Estimates, from a fitted model

# ML-estimated fundamental gap [eV]; ML-estimated mean atomic volume [Å³]
MoS1.47O0.53 | 1.83, 16.60
Ge1 Mg1 P2 | 2.08, 21.9
ScVI5O14.4S1.6 | 2.63, 17.53
Bi1 Fe1 Na3 Se4 | 0.96, 25.4
Rb2ZrCu2S4 | 2.31, 23.5
Pb2 Se4 Sn1 | 0.51, 28.2
Dy3Al0.4NiGa0.6S7 | 1.74, 20.1
K2 Si1 Te3 | 1.79, 36.9
Ga0.85As0.15Se | 1.99, 24.2
Cd0.75In1.85Ga0.25Ag0.2Te4 | 0.97, 34.0
Li0.9Zn0.12Ge1.88Ga0.1N3 | 3.69, 11.35
F5 K1 Sn2 | 4.58, 18.39
Ga0.9Fe0.1SeBr7 | 2.34, 34.2
KScP2S6 | 2.72, 24.5
Eu1 Ga2 Mg4 Sm2 Te11 | 1.21, 30.6
La3.92Ce0.08Mn5Si4O22 | 2.12, 11.93
Cs3Sb0.9Bi1.1Cl9 | 2.82, 33.5
CuIn0.97Ga0.03Se2 | 1.03, 24.2
Bi2Te1.4Se1.6 | 0.24, 31.0
Cu3 Hf2 Li1 O6 | 3.47, 12.88
Cs0.08K0.92Cl | 8.29, 32.2
Ga1.96Au0.04O3 (C2/m) | 4.54, 10.52
Ho2 O7 Tc2 | 1.31, 12.01
Cs2AgBiI0.2Br5.8 | 2.17, 36.5
Ge1 La3 Na1 Te7 (P6_3) | 1.23, 31.8
As4 In2 Mo1 | 0.72, 24.2
Al4GeC4 (P63mc) | 2.27, 11.70
Ag1 As1 Mn2 O4 | 2.83, 13.56
Ag2Se0.9S0.1 | 0.49, 20.3
Rb1 Te3 Tm1 Zn1 | 1.74, 33.6
AgBr0.06I0.94 | 2.61, 32.9
V1.94P0.06O5 | 2.18, 12.76